1. Pt(001) on YF3(001) (β-YF3 structure): ML-r2SCAN+rVV10 (remark: this method failed a lab check) W_sep 0.7 J m⁻²